{"compound": "MnGe₈Mo₇O₃₉", "space_group": "No. 63", "method": "ML-r2SCAN+rVV10", "electron effective mass m* [mₑ]": 5.4}